{"compound": "BePt4Ag", "space_group": "P4/mmm", "method": "ML-r²SCAN", "remark": "probably metallic, and in good metals electrons carry most of the heat", "lower limit of lattice thermal conductivity [W m-1 K-1]": 0.773}